Machine-learning estimates, not calculations

{"formula": "diamond-cubic Ge", "sg": "Fd-3m", "case": "Te on the Ge sublattice directly beside a single Fe interstitial", "xc": "ML-HSE06", "E_B (neutral) [eV]": 0.17}
{"formula": "alpha-quartz SiO2", "case": "interstitial N paired with the N interstitial at nearest-neighbour distance", "xc": "estimated HSE06", "binding energy for E_F pinned at mid-gap [eV]": 2.9}